# Output of a DFT surrogate for materials that may not exist (not first-principles results)

## interface between Bi(0001) and Ti-terminated CaTiO3(010)
ML-r2SCAN+rVV10 with HSE06 band edges results
Schottky barrier Φn: 0.8 eV

## KCu3S2 (space group P-3m1, #164)
ML-DFT-r2SCAN results
bulk modulus B: 20 GPa

## amorphous SiO2/HfO2 gate stack with 10.9×10¹⁴ cations/cm² in its 50% Sn–50% Ta oxide dipole layer
ML-DFT-r2SCAN results
remark: a learned potential made the glass; this method failed a lab check; the HfO2 is largely crystalline
gate threshold voltage shift: -0.17 V

## AcGaO3 (space group Pm-3m, #221), O_{i}
ML-DFT-HSE06 results
remark: further charges may be stable
(0/1+) donor level above the valence band: 0.6 eV

## solid solution of scandium in copper at a temperature of 450 K
ML-DFT-r2SCAN results
Gibbs free energy of grain boundary segregation: -0.9 eV

## amorphous magnesium scandium oxide (Sc/(Mg+Sc) = 0.14)
an ML model of a learned potential results
dens.: 3.1 g cm⁻³

## V12PtAl3 (space group Pmmm, #47)
ML-DFT-r2SCAN results
G: 76 GPa

## monolayer HfS2 on a TiC(100) electrode
ML-r2SCAN+rVV10 results
unrelaxed work of separation W_sep: 0.5 J/m^2

## Bi14O20(SO4) (space group P1, #1)
ML-DFT-r2SCAN results
average electron effective mass: 1.2 m₀

## CuZn2BS4 (space group Pmn21, #31)
ML-r2SCAN+rVV10 results
formation enthalpy: -0.7 eV atom⁻¹

## amorphous MgAlSiTaOx (Mg:Al:Si:Ta = 49:21:17:13)
ML-DFT-r2SCAN results
remark: a learned potential made the glass
estimated E_gap (incl. tail states): 4.1 eV

## AlFe in contact with amorphous ZrO2, interfacial oxygen 2 nm⁻²
ML-DFT-r2SCAN results
remark: a learned potential made the glass
unrelaxed work of separation: 3.0 J/m^2